| Crystal | Symmetry | System | Method | Remark | Result |
|---|---|---|---|---|---|
| Pr2MoC2 | P42/mnm | (001) surface | ML-r²SCAN | - | H adsorption energy (r2SCAN) -0.96 eV |
| Sc3RuC4 on GaP(001) | - | - | ML-r²SCAN | - | interfacial energy σ -0.34 J m-2 |
| film of Ir(111) on Co-terminated CoSi(111) (FeSi type) | - | - | ML-r²SCAN+rVV10 | this method failed a lab check | separation work 4.12 J m-2 |
| amorphous Mg0.52Si0.28P0.2O1.58 | - | - | ML-r²SCAN with HSE06's shift | a learned potential made the glass; this method failed a lab check | predicted Tauc band gap 6.22 eV |
| ScGe/ZnO(10-10) Schottky contact | - | - | ML-r²SCAN with HSE06 band edges | this method failed a lab check | electron injection barrier -0.30 eV |
| BaHg3Ti4O12 | R-3 | (11-20) surface | ML-r²SCAN | - | E_surf 0.93 J m-2 |
| GeWO4 | Cmmm | - | ML-r²SCAN+U | - | predicted energy gap 1.04 eV |
| Ag host with F solute at T = 650 K | - | - | ML-r²SCAN | - | ΔG_seg (bulk → GB) -0.61 eV |